At the ML-r2SCAN, quasi-harmonic to first order level, Mg<sub>2</sub>Ti<sub>5</sub>N<sub>4</sub> (P-3m1, #164) shows a r2SCAN-calculated average linear thermal expansivity at T = 300 K of 8.5 ×10⁻⁶ K⁻¹. At the ML-DFT-r2SCAN level, CaEu<sub>2</sub>V<sub>2</sub>O<sub>8</sub> (R-3m, #166) shows an α<sub>V</sub>/3 at 300 K of 12.7 ×10⁻⁶ K⁻¹. According to ML-r2SCAN, quasi-harmonic to first order, SrMg<sub>8</sub>Al<sub>4</sub>Sn<sub>2</sub>Pd<sub>9</sub> (I4<sub>1</sub>/amd, #141) has a r2SCAN-calculated average linear thermal expansivity at T = 300 K of 14.5 ×10⁻⁶ K⁻¹. According to ML-DFT-r2SCAN, LaY9Th3Pd (P63/mmc) has an α<sub>V</sub>/3 at 300 K of 9.9 ×10⁻⁶ K⁻¹. At the ML-DFT-r2SCAN level, Sc<sub>3</sub>Cd<sub>2</sub>B<sub>4</sub> (P-3m1, #164) shows an α<sub>V</sub>/3 at 300 K of 11.8 ×10⁻⁶ K⁻¹. According to ML-DFT-r2SCAN, divanadium nitride (P-31m, #162) has an α<sub>V</sub>/3 at 300 K of 5.8 ×10⁻⁶ K⁻¹. According to ML-DFT-r2SCAN, MnAlB<sub>3</sub>O<sub>7</sub> (Cmme, #67) has an α<sub>V</sub>/3 at 300 K of 5.1 ×10⁻⁶ K⁻¹. At the ML-DFT-r2SCAN level, LuInO3 (P-3m1) shows an α<sub>V</sub>/3 at 300 K of 5.7 ×10⁻⁶ K⁻¹. At the ML-r2SCAN+rVV10, quasi-harmonic to first order level, Pb10Sb4O3 (I4/mmm) shows a r2SCAN-calculated average linear thermal expansivity at T = 300 K of 16.9 ×10⁻⁶ K⁻¹. According to ML-r2SCAN, quasi-harmonic to first order, Hf<sub>5</sub>As<sub>4</sub> (P6<sub>3</sub>/mcm, #193) has a r2SCAN-calculated average linear thermal expansivity at T = 300 K of 10.4 ×10⁻⁶ K⁻¹. According to ML-r2SCAN, quasi-harmonic to first order, LiZn<sub>2</sub>BO<sub>4</sub> (Pc, #7) has a r2SCAN-calculated average linear thermal expansivity at T = 300 K of 6.4 ×10⁻⁶ K⁻¹. According to ML-r2SCAN, quasi-harmonic to first order, magnesium gallium oxide (Fd-3m, #227) has a r2SCAN-calculated average linear thermal expansivity at T = 300 K of 6.5 ×10⁻⁶ K⁻¹. According to ML-r2SCAN, quasi-harmonic to first order, MnNiO<sub>3</sub> (R-3, #148) has a r2SCAN-calculated average linear thermal expansivity at T = 300 K of 6.7 ×10⁻⁶ K⁻¹. At the ML-r2SCAN, quasi-harmonic to first order level, V3Cr3Al2 (Ia-3d) shows a r2SCAN-calculated average linear thermal expansivity at T = 300 K of 10.8 ×10⁻⁶ K⁻¹. At the ML-DFT-r2SCAN level, La<sub>3</sub>MgSn<sub>2</sub>Pt<sub>6</sub> (P-6, #174) shows an α<sub>V</sub>/3 at 300 K of 11.9 ×10⁻⁶ K⁻¹. According to ML-DFT-r2SCAN, cerium gallate (R-3c, #167) has an α<sub>V</sub>/3 at 300 K of 9.5 ×10⁻⁶ K⁻¹. According to ML-r2SCAN, quasi-harmonic to first order, YPtAsO<sub>6</sub> (P312, #149) has a r2SCAN-calculated average linear thermal expansivity at T = 300 K of 4.1 ×10⁻⁶ K⁻¹. According to ML-DFT-r2SCAN, Sc<sub>3</sub>SiS<sub>3</sub> (Immm, #71) has an α<sub>V</sub>/3 at 300 K of 10.5 ×10⁻⁶ K⁻¹. According to ML-r2SCAN, quasi-harmonic to first order, Fe<sub>4</sub>RhGa<sub>2</sub> (R-3m, #166) has a r2SCAN-calculated average linear thermal expansivity at T = 300 K of 13.7 ×10⁻⁶ K⁻¹. At the ML-r2SCAN+rVV10, quasi-harmonic to first order level, Mg3CdHgSe4S (Imm2) shows a r2SCAN-calculated average linear thermal expansivity at T = 300 K of 4.1 ×10⁻⁶ K⁻¹. According to ML-r2SCAN, quasi-harmonic to first order, LiZr<sub>3</sub> (Amm2, #38) has a r2SCAN-calculated average linear thermal expansivity at T = 300 K of 9.4 ×10⁻⁶ K⁻¹. At the ML-r2SCAN, quasi-harmonic to first order level, ZrFe2Ni3 (Cmmm) shows a r2SCAN-calculated average linear thermal expansivity at T = 300 K of 10.9 ×10⁻⁶ K⁻¹. According to ML-r2SCAN+rVV10, quasi-harmonic to first order, Na<sub>19</sub>Sm<sub>13</sub>Ga<sub>8</sub>O<sub>40</sub> (P1, #1) has a r2SCAN-calculated average linear thermal expansivity at T = 300 K of 9.5 ×10⁻⁶ K⁻¹. At the ML-r2SCAN, quasi-harmonic to first order level, Nb<sub>11</sub>Si<sub>3</sub>BiPd<sub>3</sub> (P6<sub>3</sub>/mcm, #193) shows a r2SCAN-calculated average linear thermal expansivity at T = 300 K of 7.6 ×10⁻⁶ K⁻¹. According to ML-r2SCAN, quasi-harmonic to first order, sodium triniobate (P2<sub>1</sub>/c, #14) has a r2SCAN-calculated average linear thermal expansivity at T = 300 K of 7.7 ×10⁻⁶ K⁻¹. At the ML-DFT-r2SCAN level, CsC8Bi3 (P21/m) shows an α<sub>V</sub>/3 at 300 K of 13.5 ×10⁻⁶ K⁻¹. According to ML-r2SCAN, quasi-harmonic to first order, Fe<sub>4</sub>Ti<sub>3</sub>O<sub>12</sub> (R-3, #148) has a r2SCAN-calculated average linear thermal expansivity at T = 300 K of 8.0 ×10⁻⁶ K⁻¹. According to ML-DFT-r2SCAN, CdAl2O4 (P21/m) has an α<sub>V</sub>/3 at 300 K of 7.0 ×10⁻⁶ K⁻¹. According to ML-r2SCAN, quasi-harmonic to first order, TiGe (P2<sub>1</sub>3, #198) has a r2SCAN-calculated average linear thermal expansivity at T = 300 K of 12.9 ×10⁻⁶ K⁻¹. At the ML-r2SCAN, quasi-harmonic to first order level, B4Si23 (Pm-3n) shows a r2SCAN-calculated average linear thermal expansivity at T = 300 K of 3.1 ×10⁻⁶ K⁻¹. According to ML-r2SCAN, quasi-harmonic to first order, SrCoRhSi<sub>2</sub> (I-4m2, #119) has a r2SCAN-calculated average linear thermal expansivity at T = 300 K of 10.0 ×10⁻⁶ K⁻¹. According to ML-r2SCAN, quasi-harmonic to first order, Sr<sub>2</sub>NiTeO<sub>6</sub> (P2<sub>1</sub>/c, #14) has a r2SCAN-calculated average linear thermal expansivity at T = 300 K of 10.2 ×10⁻⁶ K⁻¹.